# Properties predicted by machine learning for possibly hypothetical materials (not first-principles results)

[an ML model of a dielectric-dependent hybrid+SOC] β-In0.5Ga1.5O3/β-In0.25Ga1.75O3 (substrate: β-Ga2O3(001)) (remark: this method failed a lab check): conduction band offset (β-In0.25Ga1.75O3 relative to β-In0.5Ga1.5O3) = 0.2 eV